Rough figures, taken from calculations and perturbed at random

According to approximate HSE06, C on Al's site next to Zn on Al's site in α-Al2O3 has a reaction energy gain for C_Al(-1) + Zn_Al(-1) → C_Al–Zn_Al(-2) of 0.23 eV.
At the approximate HSE06 level, nitrogen at an oxygen site next to a zinc atom occupying an indium site in bixbyite In2O3 shows a binding energy for E_F pinned at mid-gap of 2.09 eV.
At the approximate HSE06 level, Al on B's site next to Be on B's site in h-BN in P63/mmc shows a binding energy of the neutral pair of 0.77 eV.
According to approximate HSE06, the nearest-neighbour pair of C substituting for N and F occupying one N site in wurtzite GaN has an association energy for C_N(0) + F_N(+2) → C_N–F_N(+2) of 0.08 eV.
At the approximate HSE06 level, the nearest-neighbour configuration of a single Ti atom replacing Hf and Si occupying one Hf site in monoclinic HfO2 (remark: the host may rearrange around Si_Hf–Ti_Hf(+2)) shows a binding energy when E_F lies at the host's own trapped hole's level of 0.51 eV.
According to approximate HSE06, a Si atom occupying an In site beside a P_In substitution in ZB InP has a binding energy of the complex formed via P_In(+1) + Si_In(+1) → P_In–Si_In(+2) of 0.11 eV.
According to approximate HSE06, a nearest-neighbor pair of an Al_Si substitution and substitutional Al on the Si sublattice in HfSiO4 in I41/amd (remark: the host may rearrange around Al_Si–Al_Si(+2)) has a binding energy of the +2 complex of 0.87 eV.
At the approximate HSE06 level, Mg at a Ga site paired with N in place of one O atom in β-Ga2O3 (remark: Mg_Ga–N_O(+1) is lower with its parts further apart; Mg_Ga–N_O(+1) has rearranged away from the named sites; the host may rearrange around Mg_Ga–N_O(+1)) shows a pair binding energy at total charge +1 of 0.7 eV.
According to approximate HSE06, the 1NN complex of N on the C sublattice with the V_Si defect in 3C-SiC in F-43m (remark: v_Si can rearrange into a lower defect) has a pair binding energy at total charge -1 of 2.23 eV.
At the approximate HSE06 level, a nearest-neighbor pair of the Y vacancy and a Ge atom occupying an Y site in cubic Y2O3 in Ia-3 (remark: Ge_Y–v_Y(-4) may not be converged; some electrons of Ge_Y(-3) may be the host's own) shows a binding energy when E_F lies at the conduction band's bottom of -1.47 eV.
At the approximate HSE06 level, Al at a site normally held by La immediately neighbouring the O vacancy in hexagonal La2O3 in P-3m1 shows a binding energy (positive if they attract) (Al_La(0) + v_O(0) → Al_La–v_O(0)) of -0.39 eV.
According to approximate HSE06, a complex of a Zr vacancy and interstitial H in monoclinic ZrO2 (remark: the host may rearrange around v_Zr–H_i(0); the host may rearrange around v_Zr(0); v_Zr can rearrange into a lower defect) has a binding energy, neutral complex from neutral partners of 4.77 eV.
At the approximate HSE06 level, N at a site normally held by O next to the C-on-O substitution in HfZrO4 in Pc (an ordered alloy) (remark: a level of C_O–N_O may be missing) shows a pair binding energy (C_O(-2) + N_O(-1) → C_O–N_O(-3)) of -0.67 eV.
According to approximate HSE06, aluminum at a silicon site next to platinum substituting for silicon in silicon has a binding energy (attraction positive) for Al_Si(-1) + Pt_Si(+1) → Al_Si–Pt_Si(0) of 0.94 eV.
At the approximate HSE06 level, the F_O-F_O complex in wurtzite BeO shows a binding energy (positive if they attract) (between neutral defects) of 2 eV.
At the approximate HSE06 level, Ag on Cd's site next to P on Te's site in cubic CdTe (remark: the host may rearrange around P_Te(+1)) shows an energy lowering upon pairing, Ag_Cd(0) + P_Te(+1) + h⁺ → Ag_Cd–P_Te(+2) of 0.71 eV.